Estimated by a model fitted to DFT

compound & space group & system & functional & result \\
\hline
alpha-quartz SiO2 & P3221 & Hf on Si's site next to interstitial Fe & ML-estimated HSE06 hybrid DFT & binding energy (positive means attraction) for (Hf$_\text{Si}$–Fe$_\text{i}$)$^{+}$ from Hf$_\text{Si}^{0}$ + Fe$_\text{i}^{+}$ 0.23 eV \\
2H-AlN & - & Y$_\text{Al}$–C$_\text{Al}$ pair & ML-HSE06 hybrid DFT & binding energy (positive means attraction) for (C$_\text{Al}$–Y$_\text{Al}$)$^{2+}$ from C$_\text{Al}^{2+}$ + Y$_\text{Al}^{0}$ 0.72 eV \\
HfO$_{2}$ & Pca2$_{1}$ & Be$_\text{i}$–W$_\text{Hf}$ pair & surrogate HSE06 hybrid DFT & binding energy (positive means attraction) for (W$_\text{Hf}$–Be$_\text{i}$)$^{0}$ from W$_\text{Hf}^{0}$ + Be$_\text{i}^{0}$ 0.64 eV \\
cubic GaAs & - & Cl$_\text{As}$–C$_\text{As}$ pair & ML-predicted HSE06 hybrid DFT & binding energy (positive means attraction) for neutral pair from neutral constituents 1.43 eV \\